Estimated by a model fitted to DFT

[estimated r2SCAN+rVV10] hafnium(0001) coating on aluminum fluoride (10−10) (rhombohedral trifluoride type) (remark: this method failed a lab check: a work of adhesion's change between two substrates): interfacial work of separation = 1.71 J m-2
[estimated r2SCAN+rVV10] R-3m PdCoO2(01-12) on I41/amd Sn(100): interfacial work of separation = 1.55 J m-2
[estimated r2SCAN+rVV10] P63/mmc V2GaC(0001) on I41/amd YPO4(110) (remark: this method failed a lab check: work of separation): interfacial work of separation = 1.73 J m-2
[estimated r2SCAN+rVV10] cubic strontium chloride (111)/rhombohedral RbLaS2(0001): interfacial work of separation = 0.14 J m-2